Estimates for ideal, clean interfaces

Pnma CaSnO3(100) on F-43m ZnSe(110) / estimated r²SCAN+rVV10 / W_sep 1.2 J/m²
Fm-3m MgO(100) on F-43m LuNiSb(100) / estimated r²SCAN+rVV10 / W_sep 0.9 J/m²
Fd-3m Ti2C(100) on Cmcm CaPtO3(011) / estimated r²SCAN+rVV10 (remark: this method failed a lab check: work of separation) / W_sep 5.1 J/m²
Im-3m Mo(110) on Pm-3m YPt3(111) / estimated r²SCAN+rVV10 / W_sep 4.5 J/m²
Ru(10-11) [P6_3/mmc]/Th(100) [Fm-3m] junction / estimated r²SCAN+rVV10 / W_sep 4.2 J/m²
CoPt(001) [P4/mmm]/Pr2O2Te(101) [I4/mmm] junction / estimated r²SCAN+rVV10 (remark: this method failed a lab check: work of separation) / W_sep 1.7 J/m²
W(111) [Im-3m]/BN(0001) [P6_3/mmc] junction / estimated r²SCAN+rVV10 (remark: this method failed a lab check: work of separation) / W_sep 0.6 J/m²
C2/m Ni3Sn4(100) on Fddd BaAu2P4(001) / estimated r²SCAN+rVV10 (remark: this method failed a lab check: work of separation) / W_sep 2.2 J/m²